Surrogate-model predictions

{"compound": "HoAs (100) deposited on Sc3InN (100)", "method": "surrogate r²SCAN+rVV10", "work of separation (WoS) [J/m2]": 1.61}
{"compound": "Ta-ended TaN (10−12) (tungsten carbide structure)–Pt3Sn (111) interface", "method": "surrogate r²SCAN+rVV10", "remark": "this method has passed no lab check, and failed one on pairs that react", "interfacial cleavage energy [J/m2]": 4.46}
{"compound": "Bi2Se3 (0001) deposited on BaCu2Se2 (100)", "method": "surrogate r²SCAN+rVV10", "work of separation (WoS) [J/m2]": 0.54}
{"compound": "ZrTe (10-10) deposited on ZnAs (001)", "method": "surrogate r²SCAN+rVV10", "remark": "this method failed a lab check: work of separation", "work of separation (WoS) [J/m2]": 0.37}
{"compound": "Pm-3m YAg(100) on Fd-3m LuIr2(111)", "method": "surrogate r²SCAN+rVV10", "work of separation (WoS) [J/m2]": 4.18}
{"compound": "P63/mmc Mg(10-10) on Pm-3n Mo3Ge(111)", "method": "surrogate r²SCAN+rVV10", "work of separation (WoS) [J/m2]": 2.63}
{"compound": "R-3m LiPb(11-20) on Ibam Ba2ZnSb2(010)", "method": "surrogate r²SCAN+rVV10", "remark": "this method failed a lab check: work of separation", "work of separation (WoS) [J/m2]": 0.63}
{"compound": "K (100) deposited on KF (100)", "method": "surrogate r²SCAN+rVV10", "remark": "this method failed a lab check: work of separation", "work of separation (WoS) [J/m2]": 0.16}
{"compound": "BaSnO3 (110) deposited on Cs2PtCl6 (110)", "method": "surrogate r²SCAN+rVV10", "work of separation (WoS) [J/m2]": 0.32}
{"compound": "Ta (110) deposited on SrMg (110)", "method": "surrogate r²SCAN+rVV10", "work of separation (WoS) [J/m2]": 2.11}
{"compound": "Ta2Ni (110) deposited on CoAl (110)", "method": "surrogate r²SCAN+rVV10", "work of separation (WoS) [J/m2]": 4.66}
{"compound": "Fe2B (101) deposited on PtSb (10-10)", "method": "surrogate r²SCAN+rVV10", "work of separation (WoS) [J/m2]": 2.13}
{"compound": "I4/mcm Fe2B(101) on C2/m Ni3Sn4(20-1)", "method": "surrogate r²SCAN+rVV10", "work of separation (WoS) [J/m2]": 3.28}
{"compound": "ThIr5 (10-10) deposited on TiN (100)", "method": "surrogate r²SCAN+rVV10", "work of separation (WoS) [J/m2]": 2.47}
{"compound": "Cu2SnTe3 (010) deposited on PbSe (111)", "method": "surrogate r²SCAN+rVV10", "remark": "this method failed a lab check: work of separation", "work of separation (WoS) [J/m2]": 0.27}
{"compound": "TaGe2 (10-10) deposited on Pt (111)", "method": "surrogate r²SCAN+rVV10", "work of separation (WoS) [J/m2]": 4.06}
{"compound": "Ca (111) deposited on NiGe (011)", "method": "surrogate r²SCAN+rVV10", "work of separation (WoS) [J/m2]": 2.4}
{"compound": "Pt5Se4 (001) deposited on SrPd2 (110)", "method": "surrogate r²SCAN+rVV10", "work of separation (WoS) [J/m2]": 1.97}
{"compound": "F-43m InAs(111)A on P-3m1 CaMg2Bi2(0001)", "method": "surrogate r²SCAN+rVV10", "work of separation (WoS) [J/m2]": 0.75}
{"compound": "Ca2Nb2O7 (110) deposited on Cu3VS4 (110)", "method": "surrogate r²SCAN+rVV10", "work of separation (WoS) [J/m2]": 0.66}
{"compound": "P-6m2 MoP(10-10) on Fm-3m Be2C(111)", "method": "surrogate r²SCAN+rVV10", "remark": "this method failed a lab check: work of separation", "work of separation (WoS) [J/m2]": 1.01}
{"compound": "Ag5SbS4 (010) deposited on LaTaO4 (100)", "method": "surrogate r²SCAN+rVV10", "work of separation (WoS) [J/m2]": 0.49}
{"compound": "I41/amd NbBO4(110) on Pm-3m SrTiO3(100)", "method": "surrogate r²SCAN+rVV10", "work of separation (WoS) [J/m2]": 1.31}
{"compound": "YPt2 (110) deposited on GdAlO3 (100)", "method": "surrogate r²SCAN+rVV10", "remark": "this method failed a lab check: work of separation", "work of separation (WoS) [J/m2]": 2.03}